Task: estimate the ML-r2SCAN with HSE06's shift result for amorphous Al-W-Si-O (cation ratio Al:W:Si = 44:41:15) (remark: a learned potential made the glass; this method failed a lab check).
Answer: predicted Eg (Tauc) 4.40 eV

Q: What does ML-r2SCAN with HSE06's shift give for amorphous Hf35.1Zr3.1O32.8N29.1 (remark: a learned potential made the glass; this method failed a lab check)?
A: The predicted Eg (Tauc) is 3.22 eV.

Q: What does ML-r2SCAN with HSE06's shift give for amorphous Ta-Bi-Nb-O (cation ratio Ta:Bi:Nb = 49:27:24) (remark: a learned potential made the glass; this method failed a lab check)?
A: The predicted Eg (Tauc) is 4.13 eV.

Q: What does ML-r2SCAN with HSE06's shift give for amorphous Ba-Mg-Hf-O (cation ratio Ba:Mg:Hf = 41:40:19) (remark: a learned potential made the glass; this method failed a lab check)?
A: The predicted Eg (Tauc) is 4.68 eV.

Task: estimate the ML-r2SCAN with HSE06's shift result for amorphous (Zr0.67Te0.33)O2 (remark: a learned potential made the glass; this method failed a lab check).
Answer: predicted Eg (Tauc) 4.06 eV

Task: estimate the ML-r2SCAN with HSE06's shift result for amorphous Ti-Nb-Zr-O (cation ratio Ti:Nb:Zr = 50:37:13) (remark: a learned potential made the glass; this method failed a lab check).
Answer: predicted Eg (Tauc) 4.10 eV

Q: What does ML-r2SCAN with HSE06's shift give for amorphous Hf46Mg28Y26 oxide (remark: a learned potential made the glass; this method failed a lab check)?
A: The predicted Eg (Tauc) is 5.54 eV.

Task: estimate the ML-r2SCAN with HSE06's shift result for amorphous Hf44Al31Ti25 oxide (remark: a learned potential made the glass; this method failed a lab check).
Answer: predicted Eg (Tauc) 4.31 eV

Q: What does ML-r2SCAN with HSE06's shift give for amorphous Zr-Sc-Ti-O (cation ratio Zr:Sc:Ti = 57:37:6) (remark: a learned potential made the glass; this method failed a lab check)?
A: The predicted Eg (Tauc) is 4.72 eV.

Q: What does ML-r2SCAN with HSE06's shift give for amorphous Sb-Se-As (37 at.% Se and 15 at.% As, balance Sb) (remark: a learned potential made the glass; this method failed a lab check)?
A: The predicted Eg (Tauc) is 0.62 eV.

Task: estimate the ML-r2SCAN with HSE06's shift result for amorphous Ta55Ti31Al8Mo6 oxide (remark: a learned potential made the glass; this method failed a lab check).
Answer: predicted Eg (Tauc) 4.24 eV

Task: estimate the ML-r2SCAN with HSE06's shift result for amorphous Te-Sb-Ga (19 at.% Sb and 18 at.% Ga, balance Te) (remark: a learned potential made the glass; this method failed a lab check).
Answer: predicted Eg (Tauc) 0.77 eV

Q: What does ML-r2SCAN with HSE06's shift give for amorphous Se-Sn-S (30 at.% Sn and 23 at.% S, balance Se) (remark: a learned potential made the glass; this method failed a lab check)?
A: The predicted Eg (Tauc) is 1.19 eV.

Task: estimate the ML-r2SCAN with HSE06's shift result for amorphous Hf84Lu9Al7 oxynitride with 40% N (remark: a learned potential made the glass; this method failed a lab check).
Answer: predicted Eg (Tauc) 3.47 eV

Task: estimate the ML-r2SCAN with HSE06's shift result for amorphous Al-Hf-Zr-O (cation ratio Al:Hf:Zr = 46:33:21) (remark: a learned potential made the glass; this method failed a lab check).
Answer: predicted Eg (Tauc) 5.49 eV

Q: What does ML-r2SCAN with HSE06's shift give for amorphous Ba56La44 oxynitride with 14% N (remark: a learned potential made the glass; this method failed a lab check)?
A: The predicted Eg (Tauc) is 2.85 eV.